A Ge monovacancy in Ge<sub>2</sub>TeS (space group #160) was studied in ML-r2SCAN+rVV10 with HSE06 band edges (remark: further charges may be stable), where its transition level above valence band (0/-1) equals 0.01 eV.
Within ML-r2SCAN with HSE06 band edges, a Li-for-Sr substitution in Sr<sub>5</sub>NiSe<sub>6</sub> (space group #12) (remark: further charges may be stable) is found to have a transition level above valence band (0/-1) of 0.61 eV.
Within ML-r2SCAN+rVV10 with HSE06 band edges, a Br-for-S substitution in Sr<sub>6</sub>TiSn<sub>2</sub>Se<sub>5</sub>S<sub>10</sub> (space group #1) (remark: further charges may be stable) is found to have a transition level above valence band (0/-1) of 1.47 eV.
Within ML-hybrid DFT (HSE06), a Mn-for-Ba substitution in Ba<sub>2</sub>CaAl<sub>2</sub>P<sub>4</sub> (space group #12) (remark: further charges may be stable) is found to have a transition level above valence band (0/-1) of 0.93 eV.
A N-for-Ge substitution in barium hexafluorogermanate (space group #166) was studied in ML-r2SCAN with HSE06 band edges (remark: further charges may be stable), where its transition level above valence band (0/-1) equals 4.56 eV.
A Mg-for-Y substitution in Y<sub>2</sub>Hf<sub>2</sub>O<sub>5</sub>Se<sub>2</sub> (space group #139) was studied in ML-r2SCAN with HSE06 band edges (remark: further charges may be stable), where its transition level above valence band (0/-1) equals 0.16 eV.
Within ML-DD-RSH-CAM, a C-for-As substitution in Ba<sub>2</sub>SrAs<sub>4</sub> (space group #43) (remark: further charges may be stable) is found to have a transition level above valence band (0/-1) of 1.25 eV.
Within ML-hybrid DFT (HSE06), a S monovacancy in Pb<sub>8</sub>S<sub>11</sub> (space group #5) (remark: further charges may be stable) is found to have a transition level above valence band (0/-1) of 1.09 eV.
A Cl-for-Se substitution in Ti<sub>2</sub>Se<sub>5</sub> (space group #11) was studied in ML-DD-RSH-CAM (remark: further charges may be stable), where its transition level above valence band (0/-1) equals 0.63 eV.
Within ML-DD-RSH-CAM, a Cu monovacancy in CuZn<sub>2</sub>GaSe<sub>4</sub> (space group #121) (remark: further charges may be stable) is found to have a transition level above valence band (0/-1) of 0.18 eV.
Within ML-r2SCAN+rVV10 with HSE06 band edges, a Ni-for-Mg substitution in MgGePbSe<sub>3</sub> (space group #35) (remark: further charges may be stable) is found to have a transition level above valence band (0/-1) of 0.41 eV.
Within ML-DD-RSH-CAM, Mg on Y's site in Y6Lu4Zr8Se6O25 (space group I4/mmm) (remark: further charges may be stable) is found to have a transition level above valence band (0/-1) of 0.39 eV.
Within ML-DD-RSH-CAM, a N monovacancy in CsH<sub>13</sub>C<sub>3</sub>N<sub>4</sub> (space group #15) (remark: further charges may be stable) is found to have a transition level above valence band (0/-1) of 6.39 eV.
Zr on Bi's site in BaMgBiF (space group P4/nmm) was studied in ML-DD-RSH-CAM (remark: further charges may be stable), where its transition level above valence band (0/-1) equals 1.30 eV.
Zn on Al's site in ZnAl2P2S (space group Ibam) was studied in ML-DD-RSH-CAM (remark: further charges may be stable), where its transition level above valence band (0/-1) equals 0.41 eV.
Within ML-r2SCAN with HSE06 band edges, a Br monovacancy in Cs<sub>2</sub>MgBr<sub>4</sub> (space group #62) (remark: further charges may be stable) is found to have a transition level above valence band (0/-1) of 4.87 eV.
Within ML-r2SCAN+rVV10 with HSE06 band edges, a Te monovacancy in AgMg<sub>2</sub>InTe<sub>4</sub> (space group #121) (remark: further charges may be stable) is found to have a transition level above valence band (0/-1) of 1.81 eV.
Within ML-r2SCAN with HSE06 band edges, a Cl-for-Se substitution in BiRuSe (space group #14) (remark: further charges may be stable) is found to have a transition level above valence band (0/-1) of 0.81 eV.
Ge on Si's site in Zn2SiO4 (space group I-42d) was studied in ML-r2SCAN with HSE06 band edges (remark: further charges may be stable), where its transition level above valence band (0/-1) equals 5.34 eV.
A Mg-for-Ga substitution in gallium oxide (space group #12) was studied in ML-hybrid DFT (HSE06) (remark: further charges may be stable), where its transition level above valence band (0/-1) equals 0.79 eV.
Within ML-r2SCAN with HSE06 band edges, F on S's site in CuMg2GaS4 (space group I-42m) (remark: further charges may be stable) is found to have a transition level above valence band (0/-1) of 2.02 eV.
Within ML-hybrid DFT (HSE06), a Sn-for-Sb substitution in Hf<sub>2</sub>Pd<sub>2</sub>AlSb (space group #122) (remark: further charges may be stable) is found to have a transition level above valence band (0/-1) of 0.03 eV.
Within ML-hybrid DFT (HSE06), a Cu-for-Mg substitution in CaMg<sub>3</sub>SiN<sub>4</sub> (space group #88) (remark: further charges may be stable) is found to have a transition level above valence band (0/-1) of 1.48 eV.
A Cl-for-S substitution in hafnium disulfide (space group #164) was studied in ML-r2SCAN+rVV10 with HSE06 band edges (remark: further charges may be stable), where its transition level above valence band (0/-1) equals 2.10 eV.